Output of a DFT surrogate.

Q: What does ML-DFT (r2SCAN) give for K4BeP14 (P1)?
A: The high-frequency relative permittivity is 4.7.

Task: estimate the ML-DFT (r2SCAN) result for Rb<sub>2</sub>GeS<sub>3</sub> (C2/m).
Answer: ion-clamped dielectric constant (r²SCAN) 3.4

Task: estimate the ML-DFT (r2SCAN) result for KRbNbVO6 (P21/c).
Answer: high-frequency relative permittivity 3.4

Task: estimate the ML-hybrid DFT (HSE06) result for LiBaLuO3 (Cmcm).
Answer: high-frequency relative permittivity 3.6

Task: estimate the ML-r²SCAN and r²SCAN+rVV10 result for Al<sub>2</sub>Te<sub>3</sub> (P-3m1).
Answer: high-frequency relative permittivity 9

Task: estimate the ML-DFT (r2SCAN) result for RbYSn(CN<sub>2</sub>)<sub>4</sub> (I-4).
Answer: ion-clamped dielectric constant (r²SCAN) 3.3

Q: What does ML-HSEsol give for Cu<sub>2</sub>Se<sub>4</sub>S<sub>5</sub> (P-1)?
A: The high-frequency relative permittivity is 7.9.

Task: estimate the ML-hybrid DFT (HSE06) result for Ba2(SO4)2·H2O (P3121).
Answer: high-frequency relative permittivity 2.5

Task: estimate the ML-DFT (r2SCAN) result for BiCuO2 (P21/m).
Answer: ion-clamped dielectric constant (r²SCAN) 6.6

Q: What does ML-DFT (r2SCAN) give for InBiTe<sub>3</sub>As<sub>2</sub>Se<sub>2</sub> (R3m)?
A: The high-frequency relative permittivity is 27.

Task: estimate the ML-DFT (r2SCAN) result for NaAgUSe<sub>3</sub> (Cmcm).
Answer: ion-clamped dielectric constant (r²SCAN) 7.2

Q: What does ML-r²SCAN and r²SCAN+rVV10 give for K2PdI2Br4 (I4/mmm)?
A: The high-frequency relative permittivity is 9.